# Estimates from a network trained on simulations for materials that may not exist

We ran ML-r²SCAN+U on AgNiPO4(301) surface [Pnma] and found that its specific surface energy is 0.9 J/m2.
When the (10-1) face of scandium hafnium sulfide Sc4Hf3S12 [C2/m] is calculated with ML-r²SCAN+rVV10, the specific surface energy is 0.5 J/m2.
When the (0001) face of manganese aluminum germanide Mn2AlGe2 [P63/mmc] is calculated with ML-DFT (r2SCAN), the specific surface energy is 1.2 J/m2.
We ran ML-r²SCAN+D4 on Ti3PdSe5S6(031) surface [F222] and found that its specific surface energy is 0.3 J/m2.
We ran ML-DFT (r2SCAN) on the (20-1) face of copper magnesium ruthenium oxide Cu3Mg2RuO6 [C2/m] and found that its specific surface energy is 1.1 J/m2.
When the (11-20) face of calcium scandium aluminum antimonide Ca3ScAlSb4 [R3c] is calculated with ML-DFT (r2SCAN), the specific surface energy is 0.7 J/m2.
When the (011) face of copper cobalt telluride CuCoTe4 [P21/c] is calculated with ML-r²SCAN+rVV10, the specific surface energy is 0.5 J/m2.
When C15H12N2O6(110) surface [P-1] is calculated with ML-DFT (r2SCAN), the specific surface energy is 0.1 J/m2.
When HgZn7Te8O32(010) surface [C2] is calculated with ML-DFT (r2SCAN), the specific surface energy is 0.7 J/m2.
When (Si3ScN3BrF7)(Si3ScN3F8)3(001) surface [P1] is calculated with ML-r²SCAN+rVV10, the specific surface energy is 0.1 J/m2.
We ran ML-DFT (r2SCAN) on the (110) face of W-Re compound WRe [P4/nmm] and found that its specific surface energy is 3.2 J/m2.
When the (012) face of Li-Au-Al compound LiAu7Al2 [Fmmm] is calculated with ML-DFT (r2SCAN), the specific surface energy is 0.9 J/m2.